Surrogate-model predictions for materials that may not exist

| crystal | space group | case | functional | remark | result |
|---|---|---|---|---|---|
| Mg$_2$Ge$_3$O$_8$ | C2/m, monoclinic | magnesium-site copper (Cu$_{\mathrm{Mg}}$) | ML-r²SCAN with HSE06 band edges | further charges may be stable | transition level above valence band (+1/0) 1.16 eV |
| P-3m1 PtS2(0001) on Fm-3m KF(100) | - | - | ML-r²SCAN+rVV10 with HSE06 band edges | - | valence offset (film less substrate) 2.12 eV |
| β-(Al$_{0.125}$Ga$_{0.875}$)$_2$O$_3$/β-Ga$_2$O$_3$ interface, pseudomorphic on β-Al$_{1.25}$Ga$_{0.75}$O$_3$(010) | - | - | an ML model of a dielectric-dependent hybrid with spin–orbit coupling | this method failed a lab check | hole barrier from the first layer into the second 0.04 eV |
| GaRu$_3$B(310) slab | Pm$\bar{3}$m, cubic | - | ML-r²SCAN | - | work function 4.64 eV |
| Na$_2$Zr$_2$Co$_5$Si$_5$ | P4mm, tetragonal | - | ML-r²SCAN | - | bulk modulus 71 GPa |
| BaSn$_{0.5}$Ti$_{0.5}$O$_3$/BaZrO$_3$ interface, pseudomorphic on PbHfO$_3$(001) | - | - | an ML model of a dielectric-dependent hybrid with spin–orbit coupling | this method failed a lab check | hole barrier from the first layer into the second 0.19 eV |
| 1L-PtTe$_2$ in contact with Rh(111) | - | - | ML-r²SCAN+rVV10 with HSE06 band edges | this method failed a lab check | electron barrier 1.06 eV |
| BaAg2SnS4 | P3121 | - | ML-r²SCAN | - | static permittivity 11.1 |
| tetragonal Si$_3$Ge(210) [diamond structure (310)]/cubic Bi$_2$Sn$_2$O$_7$(110) heterointerface | - | - | ML-r²SCAN+rVV10 with HSE06 band edges | - | valence offset (film less substrate) 2.54 eV |
| Bi2SeS2 | P321 | As on S's site, in the growth that favours it most | ML-r²SCAN with HSE06 band edges | further charges may be stable | formation energy with Fermi level in mid gap 0.72 eV |
| W2B on ZnO(0001) | - | - | ML-r²SCAN | - | interface energy 1.29 J/m² |
| Ga$_2$CoAl | F$\bar{4}$3m, cubic | - | ML-r²SCAN | - | shear modulus 38.7 GPa |
| Ba$_4$Sm$_2$Mn$_3$NiTe$_3$O$_{23}$ | Immm, orthorhombic | - | ML-HSE | 4f levels left out | estimated band gap 2.18 eV |
| RuTe2 | Pnnm | (101) surface | ML-r²SCAN | - | ionization energy 4.71 eV |
| Y$_2$CrFeO$_6$ | P2$_1$/c, monoclinic | - | ML-r²SCAN+U | - | mean electron mass 4.3 m_e |
| C$_{14}$H$_{20}$Br$_2$O$_2$ | P2$_1$/c, monoclinic | carbon-site gold (Au$_{\mathrm{C}}$) | ML-HSE | further charges may be stable | transition level above valence band (+1/0) 1.25 eV |
| huntite CaMg$_3$(CO$_3$)$_4$ | - | temperature: 300 | ML-r²SCAN | - | mean lattice thermal conductivity with one isotope of each element at 300 K by the Boltzmann equation in r2SCAN 3.6 W/(m K) |
| Ti$_3$Ga$_3$Ni$_3$N$_8$ | P4/nmm, tetragonal | - | ML-r²SCAN, quasi-harmonic to first order | - | mean linear thermal expansion at 300 K by r2SCAN 7.9 10⁻⁶/K |
| yttrium | Im$\bar{3}$m, cubic | Te as a dilute alloying solute | ML-r²SCAN | - | heat of solution from its element -2.08 eV |
| NpCuPO(001) slab | P4/nmm, tetragonal | - | ML-r²SCAN | - | surface energy 1.22 J/m2 |
| Ga$_4$ZnHg$_3$(201) slab | P4/mmm, tetragonal | - | ML-r²SCAN | - | work function 4.15 eV |
| Ba$_4$CeS$_6$ | R$\bar{3}$c, rhombohedral | temp. 300 K | ML-r²SCAN+rVV10 | - | isotopically pure lattice thermal conductivity 1.71 W/(m K) |
| glassy HfNbZrO$_x$ (Hf:Nb:Zr = 52:32:16) | - | - | ML-r²SCAN+rVV10 | a learned potential made the glass | formation energy -3.42 eV/atom |
| Na2MnSe2 | Ibam | - | ML-r²SCAN+rVV10 and HSE06 | - | electronic permittivity 4.37 |